Machine-learning estimates, not calculations

We ran ML-estimated HSE06 on Hf substituting for Ga next to a Zr_Ga substitution in InGaZnO4 (P2/m) (an ordered alloy) and found that its complex binding energy, Hf_Ga(+1) + Zr_Ga(+1) → Hf_Ga–Zr_Ga(+2) is -0.09 eV.
When a nearest-neighbor pair of a Na interstitial and an As atom occupying a Si site in quartz (SiO2) (P3221) is calculated with surrogate HSE06, the binding energy (positive if they attract) (Fermi level at mid-gap) is 0.65 eV.
When a single La atom replacing Y as a nearest neighbour of the Cu interstitial in bixbyite Y2O3 is calculated with ML-estimated HSE06 (remark: shallow levels aren't counted), the position of the +2/+1 level above the VBM is 2.11 eV.
We ran ML-estimated HSE06 on a single Li interstitial with the N-on-Ge substitution as its nearest neighbour in germanium and found that its binding energy (positive if they attract) (N_Ge(-1) + Li_i(+1) → N_Ge–Li_i(0)) is 0.98 eV.
When interstitial Ga next to interstitial Ni in wurtzite GaN is calculated with ML-HSE06, the binding energy at E_F = mid-gap is 0.24 eV.
We ran ML-HSE06 on the 1NN complex of the H interstitial with substitutional La on the Hf site in HfSiO4 (I41/amd) and found that its fixed-charge binding energy (q = 0) is 0.53 eV.
When a Ni atom at an interstitial site beside an Au_Si substitution in diamond cubic Si (Fd-3m) is calculated with estimated HSE06, the complex binding energy with E_F at the conduction band's bottom is 0.71 eV.
We ran ML-estimated HSE06 on Si on C's site next to Zn on Si's site in 4H-SiC and found that its energy lowering upon pairing, Si_C(0) + Zn_Si(-1) → Si_C–Zn_Si(-1) is 1.02 eV.